Output of a DFT surrogate (not simulated directly).

the SiGe (53.125% Ge)/SiGe (56.25% Ge) heterojunction, coherently strained to (001)-oriented Si0.59Ge0.41 was studied in ML-HSE06+SOC (remark: this method failed a lab check), where its conduction band offset ΔEc (positive if lower in Si0.46875Ge0.53125) equals 0.02 eV. the InGaAs (43.75% In)/AlGaAs (18.75% Al) heterojunction, coherently strained to (110)-oriented GaAs was studied in ML-HSE06+SOC (remark: this method failed a lab check), where its conduction band offset ΔEc (positive if lower in In0.4375Ga0.5625As) equals 0.40 eV. Within ML-HSE06+SOC, the AlPSb (31.25% Sb)/AlAsSb (37.5% Sb) heterojunction, coherently strained to (001)-oriented InP (remark: this method failed a lab check) is found to have a conduction band offset ΔEc (positive if lower in AlP0.6875Sb0.3125) of 0.37 eV. Within ML-HSE06+SOC, the GaAsSb (31.25% Sb)/In0.625Al0.375As0.8125Sb0.1875 heterojunction, coherently strained to (001)-oriented InP (remark: this method failed a lab check) is found to have a conduction band offset ΔEc (positive if lower in GaAs0.6875Sb0.3125) of 0.04 eV. the InAsSb (6.25% Sb)/In0.1875Al0.5625Ga0.25As0.5625Sb0.4375 heterojunction, coherently strained to (001)-oriented GaSb was studied in ML-HSE06+SOC (remark: this method failed a lab check), where its conduction band offset ΔEc (positive if lower in InAs0.9375Sb0.0625) equals 0.93 eV. Within ML-HSE06+SOC, the SiGe (62.5% Ge)/AlAs heterojunction, coherently strained to (001)-oriented InP (remark: this method failed a lab check) is found to have a conduction band offset ΔEc (positive if lower in Si0.375Ge0.625) of 0.36 eV. Within ML-HSE06+SOC, the AlGaAs (37.5% Al)/AlAs heterojunction, coherently strained to (110)-oriented AlAs0.6875Sb0.3125 (remark: this method failed a lab check) is found to have a conduction band offset ΔEc (positive if lower in Al0.375Ga0.625As) of 0.24 eV. Within ML-HSE06+SOC, the HgZnS (50% Hg)/ZnMgSe (81.25% Zn) heterojunction, coherently strained to (001)-oriented AlAs0.25P0.75 (remark: this method failed a lab check) is found to have a conduction band offset ΔEc (positive if lower in Hg0.5Zn0.5S) of 1.09 eV. the In0.4375Ga0.5625As0.9375Sb0.0625/Cd0.5625Mg0.4375S0.1875Se0.8125 heterojunction, coherently strained to (001)-oriented In0.25Al0.75As was studied in ML-HSE06+SOC (remark: this method failed a lab check), where its conduction band offset ΔEc (positive if lower in In0.4375Ga0.5625As0.9375Sb0.0625) equals 0.28 eV. Within ML-HSE06+SOC, the InGaAs (31.25% In)/CdS heterojunction, coherently strained to (001)-oriented InP (remark: this method failed a lab check) is found to have a conduction band offset ΔEc (positive if lower in In0.3125Ga0.6875As) of 0.04 eV. Within ML-HSE06+SOC, the Hg0.0625Zn0.9375S0.375Te0.625/ZnSe heterojunction, coherently strained to (001)-oriented GaAs (remark: this method failed a lab check) is found to have a conduction band offset ΔEc (positive if lower in Hg0.0625Zn0.9375S0.375Te0.625) of -0.15 eV. Within ML-HSE06+SOC, the In0.125Al0.5Ga0.375As/AlAs heterojunction, coherently strained to (001)-oriented GaAs (remark: this method failed a lab check) is found to have a conduction band offset ΔEc (positive if lower in In0.125Al0.5Ga0.375As) of -0.22 eV.